# A fitted model's guesses (not calculations)

formula & theory & remark & W_sep [J/m^2] \\
\hline
Cd (0001)/Mo2C (110) & ML-r²SCAN+rVV10 & this method failed a lab check & 2.4 \\
Ga (010)/ReO3 (110) & ML-r²SCAN+rVV10 & this method failed a lab check & 1.1 \\
Au(001) on SrF2(111) (fluorite structure) & ML-r²SCAN+rVV10 & this method failed a lab check & 0.4 \\
Rh (111)/BaWO4 (101) & ML-r²SCAN+rVV10 & this method failed a lab check & 0.7 \\